Machine-learning estimates, not calculations

## SiC [F-43m], Cd migration by the interstitial mechanism, 3C, charge 0
ML-HSE06 results
migration barrier: 1.62 eV

## diamond, vacancy-mediated Co_C (V_C partner), q = -1
ML-predicted r2SCAN results
migration barrier: 7.44 eV

## A-La2O3, extra, interstitial lithium atom beside strontium replacing a lanthanum atom
ML-estimated HSE06 results
remark: shallow levels aren't counted
transition level above valence band (+1/0): 0.46 eV

## HfZrO4 [Pc], substitutional magnesium on the hafnium sublattice next to a Mn_Hf substitution, an ordered alloy
ML-estimated HSE06 results
remark: shallow levels aren't counted
transition level for -1/-2 relative to the VBM: 1.52 eV

## HfSiO4 [I41/amd], Y substituting for Hf next to the Na-on-Si substitution
ML-estimated HSE06 results
remark: shallow levels aren't counted
ε(0/-1) − E_V: 1.47 eV

## wurtzite GaN [P63mc], Ge_Ga-Ga_i pair
surrogate HSE06 results
remark: shallow levels aren't counted
thermodynamic charge transition level (+4/+2) from the valence band: 1.35 eV

## β-Ga2O3, +4 state of Cr in interstitial configuration
ML-estimated HSE06 results
migration barrier: 1.14 eV

## wurtzite AlN, nearest-neighbour pair of one Li atom in an interstitial position and the P-on-Al substitution
ML-predicted HSE06 results
binding energy (positive if they attract) (between neutral defects): 2.08 eV

## Ge [Fd-3m], Ti substituting Ge and migrating via a Ge vacancy in the -1 charge state, diamond-cubic
ML-r2SCAN results
migration enthalpy: 1.09 eV

## Sc2O3 [Ia-3], interstitial rhenium diffusion, bixbyite, charge 0
estimated HSE06 results
migration enthalpy: 1.84 eV

## zinc-blende GaAs, nearest-neighbour configuration of B at a site normally held by Ga and the Mn interstitial
surrogate HSE06 results
complex binding energy for total charge +1: 0.23 eV

## zinc-blende SiGe, extra Be atom between lattice sites with an extra H atom between lattice sites as its nearest neighbour, an ordered alloy
estimated HSE06 results
binding energy, neutral complex from neutral partners: 1.18 eV

## bulk hexagonal BN, Fe interstitial and P substituting for N side by side
ML-estimated HSE06 results
energy lowering upon pairing, P_N(0) + Fe_i(+2) → P_N–Fe_i(+2): 1.18 eV

## SiO2, interstitial Se atoms [0], α-quartz
ML-predicted r2SCAN results
hopping barrier for long-range diffusion: 0.73 eV

## tetragonal ZrO2, vacancy-assisted N on O sites (with V_O) with charge -1
surrogate r2SCAN results
rate-limiting migration barrier: 2.32 eV

## polar orthorhombic HfO2, diffusing Ni interstitials with charge +1
ML-estimated r2SCAN results
migration barrier: 1.65 eV

## zinc-blende BAs, Hf(B) diffusing via V(B), q = +1
ML-predicted r2SCAN results
migration enthalpy: 4.01 eV

## 2H-MoS2 [P63/mmc], Cu_i defect in the first coordination shell of Ba occupying one Mo site
surrogate HSE06 results
binding energy (positive if they attract) (Ba_Mo(-1) + Cu_i(+1) → Ba_Mo–Cu_i(0)): 0.77 eV

## 2H-WSe2 [P63/mmc], complex of Mo replacing a W atom and Ta replacing a W atom
estimated HSE06 results
binding energy of the pair in charge state -1: -0.16 eV

## zircon (ZrSiO4), sodium on the zirconium site paired with an extra, interstitial cobalt atom
ML-HSE06 results
complex binding energy, Na_Zr(-2) + Co_i(+2) → Na_Zr–Co_i(0): 3.09 eV

## zinc-blende ZnSe, Ge on Zn moving with a neighbouring V_Zn, q = -2
ML-estimated r2SCAN results
hopping barrier for long-range diffusion: 1.62 eV

## beta-Si3N4 [P63/m], Ga_Si-O_i complex
ML-predicted HSE06 results
neutral complex dissociation energy: 0.49 eV

## wurtzite ZnO, Cl_O substitutional defect and Mo on the Zn sublattice on neighbouring sites
estimated HSE06 results
remark: shallow levels aren't counted
energy of the +2/+1 transition above the valence band top: 2.2 eV

## alpha-BeO, nearest-neighbour configuration of one In atom in place of a host Be atom and the B_Be substitutional defect
surrogate HSE06 results
remark: shallow levels aren't counted
energy of the -3/-4 transition above the valence band top: 8.92 eV

## MgO [Fm-3m], Co in interstitial configuration in the +3 charge state, rock-salt
surrogate r2SCAN results
activation energy for migration: 0.98 eV

## litharge-type SnO, first-neighbour pair formed by Ba on the Sn sublattice and a single Ga atom replacing Sn
estimated HSE06 results
reaction energy gain for Ba_Sn(0) + Ga_Sn(+1) → Ba_Sn–Ga_Sn(+1): 0.24 eV

## GaSb, vacancy-mediated Y_Ga (V_Ga partner), q = +3, zinc-blende
ML-r2SCAN results
kinetic barrier to long-range diffusion: 1.86 eV

## bixbyite In2O3 [Ia-3], vanadium interstitial defect complexed with a Mo atom occupying an In lattice site
ML-estimated HSE06 results
remark: shallow levels aren't counted
double donor level (+2/+1) above Ev: 2.29 eV

## Si, substitutional Sn on the Si sublattice diffusing with a Si vacancy in charge state -2, diamond-cubic
ML-estimated r2SCAN results
hopping barrier for long-range diffusion: 1.54 eV

## alpha-Al₂O₃, vanadium interstitial neighboring Sn substituting for Al
estimated DFT-HSE06 results
remark: shallow levels aren't counted
(+2/+1) CTL above the VBM: 4.77 eV

## CoSi2 [Fm-3m], vacancy-mediated W_Si (V_Si partner), fluorite-type
surrogate r2SCAN results
migration enthalpy: 2.3 eV